Machine-learning estimates, not calculations

Fm-3m lead(100)/P6/mmm YCo5(0001) | estimated r2SCAN+rVV10 | interface separation energy: 2.31 J/m2
P6_3/mmc Ti2AlN(0001)/I-42d magnesium germanium phosphide (100) | estimated r2SCAN+rVV10 (remark: this method failed a lab check: work of separation) | interface separation energy: 3.29 J/m2
Cmcm Fe3Al2Si4(010)/Pm-3m trinickel silicide (110) | estimated r2SCAN+rVV10 | interface separation energy: 4.91 J/m2
P63/mmc Lu(0001) on F-43m CdS(100) | estimated r2SCAN+rVV10 (remark: this method failed a lab check: work of separation) | interface separation energy: 2.74 J/m2